Compound	Space group	Case	Theory	Remark	Result
HfLi2Se3	C2/m	temperature: 300	ML-r²SCAN+rVV10	-	isotope-pure κ_ph at room temperature, averaged over directions (BTE, r2SCAN) 1.71 W m⁻¹ K⁻¹
In0.0625Al0.9375As0.5P0.5/Si0.875Ge0.125, pseudomorphic on Ge(110)	-	-	ML-HSE06 + spin-orbit coupling	this method failed a lab check	valence band offset (first layer relative to the second layer) -0.70 eV
film of CaCN2(01-12) (R-3m) on Ca4As2O(001) (I4/mmm)	-	-	ML-r²SCAN+rVV10 with HSE06 band edges	-	valence band offset (film relative to the substrate) -2.26 eV
NaTa4O8	P63/mmc	(0001) surface	ML-RPBE	-	E_ad of N using RPBE 1.03 eV
CuSe2(010) (Pnnm)/InSbO4(0001) (P3121) contact	-	-	ML-r²SCAN+rVV10 with HSE06 band edges	this method failed a lab check	φ_Bn 0.51 eV
amorphous Al2O3 with a crystalline Mo3NbC4 metal gate	-	-	ML-r2SCAN meta-GGA	a learned potential made the glass	work of separation with slabs frozen at the interface geometry 0.90 J m⁻²
Fe5B2P	I4/mcm	neutral P vacancy, P-rich	ML-r2SCAN meta-GGA	-	formation energy 2.31 eV
3C-SiC(100) contacted by VIr3	-	-	ML-r²SCAN with HSE06 band edges	this method failed a lab check	φ_Bn 0.76 eV